# Surrogate-model predictions for known or invented materials

When Ca₁₂P₂S₅N₂₄ (C2/m) is calculated with ML-r²SCAN+rVV10 shifted to the HSE06 gap, the zero-frequency electronic refractive index is 2.09.
When Zn₂₁Cu₂₁Si₁₅Ru (Pmmm) is calculated with ML-r2SCAN meta-GGA, the heat of formation with spin-orbit effects included is -0.03 eV per atom.
When MgCdTe2 (Imm2) is calculated with ML-r²SCAN+rVV10, the atomic volume is 33.9 Å^3/atom.
When O-terminated diamond (110) covered by osmium diboride is calculated with ML-r²SCAN with HSE06 band edges (remark: this method failed a lab check), the Schottky barrier height for holes is 2.16 eV.